| Compound | Symmetry | Functional | Absorption threshold for vertical transitions at α = 1 μm⁻¹ [eV] |
|---|---|---|---|
| ZnGa2SnN4 | I-4 | ML-r2SCAN shifted to the HSE06 gap | 1.93 |
| CsK2AlW3O12 | Cmme | ML-r2SCAN shifted to the HSE06 gap | 5.63 |
| NaGaSiO4 | Pna2_1 | ML-r2SCAN shifted to the HSE06 gap | 6.52 |
| ZnMoF5 | P2_1/c | ML-r2SCAN+U shifted to the HSE06 gap | 4.64 |
| TlCaPS4 | P2_1/m | ML-r2SCAN+rVV10 shifted to the HSE06 gap | 3.50 |
| Sr(AlF4)2 | C2/m | ML-r2SCAN shifted to the HSE06 gap | 9.76 |
| Sr3IrO6 | R-3 | ML-r2SCAN shifted to the HSE06 gap | 2.38 |
| rubidium tetratitanate | C2/m | ML-r2SCAN shifted to the HSE06 gap | 4.89 |
| BaMnSc2S5 | Pbam | ML-r2SCAN shifted to the HSE06 gap | 2.48 |
| C30H8F10O4 | P-1 | ML-r2SCAN+rVV10 shifted to the HSE06 gap | 2.53 |
| Mg2CdGeO2S2 | Fmm2 | ML-r2SCAN shifted to the HSE06 gap | 2.39 |
| Bi2ScInO6 | P2_1/c | ML-r2SCAN shifted to the HSE06 gap | 4.22 |
| NaInSiGe5O14 | P1 | ML-r2SCAN shifted to the HSE06 gap | 5.19 |
| Ca2Cu2Si5Ni2O18 | C2/c | ML-r2SCAN shifted to the HSE06 gap | 2.05 |
| C6H10Cu2N20 | P2_1/c | ML-r2SCAN+rVV10 shifted to the HSE06 gap | 2.72 |
| Ca2Ac2Cu3P4O18 | R3 | ML-r2SCAN shifted to the HSE06 gap | 3.74 |